Surrogate-model predictions

Within ML-predicted r2SCAN+rVV10, a cubic potassium zinc fluoride (100)/tetragonal praseodymium oxyiodide (001) stack is found to have a work per unit area to separate the interface into two free surfaces of 0.37 J m-2.

Within ML-predicted r2SCAN+rVV10, a tantalum nitride (11-20) [P-6m2]/cubic SrTl(110) stack is found to have a work per unit area to separate the interface into two free surfaces of 2.28 J m-2.

Within ML-predicted r2SCAN+rVV10, a rhombohedral molybdenum diboride (10-14)/cubic rubidium fluoride (100) stack (remark: this method failed a lab check: work of separation) is found to have a work per unit area to separate the interface into two free surfaces of 0.61 J m-2.

Within ML-predicted r2SCAN+rVV10, a marcasite-type copper diselenide (010)/trigonal dititanium oxide (10-10) stack is found to have a work per unit area to separate the interface into two free surfaces of 4.65 J m-2.

P63/mmc NiSb(10-11) on Pm-3n V3Si(110) was studied in ML-predicted r2SCAN+rVV10, where its work per unit area to separate the interface into two free surfaces equals 4.12 J m-2.

Within ML-predicted r2SCAN+rVV10, Im-3m Fe(110) on Fddd Ag2SeO4(001) (remark: this method failed a lab check: work of separation) is found to have a work per unit area to separate the interface into two free surfaces of 3.12 J m-2.

Within ML-predicted r2SCAN+rVV10, a rutile iridium oxide (101)/orthorhombic magnesium tetraboride (001) stack (remark: this method failed a lab check: work of separation) is found to have a work per unit area to separate the interface into two free surfaces of 4.21 J m-2.

Within ML-predicted r2SCAN+rVV10, P42/ncm AuBr(001) on Pm-3m PbTiO3(100) is found to have a work per unit area to separate the interface into two free surfaces of 0.34 J m-2.

Within ML-predicted r2SCAN+rVV10, a hexagonal lanthanum fluoride selenide (10-10)/tetragonal bismuth oxyiodide (001) stack is found to have a work per unit area to separate the interface into two free surfaces of 0.16 J m-2.

Within ML-predicted r2SCAN+rVV10, F-43m YPtSb(110) on Pnma Sb2Se3(100) is found to have a work per unit area to separate the interface into two free surfaces of 0.93 J m-2.

Within ML-predicted r2SCAN+rVV10, a tantalum nitride (11-20) [P-62m]/tetragonal thorium oxytelluride (001) stack (remark: this method failed a lab check: work of separation) is found to have a work per unit area to separate the interface into two free surfaces of 0.38 J m-2.

an α-W(110)/tetragonal Ca4As2O(103) stack was studied in ML-predicted r2SCAN+rVV10 (remark: this method failed a lab check: work of separation), where its work per unit area to separate the interface into two free surfaces equals 2.37 J m-2.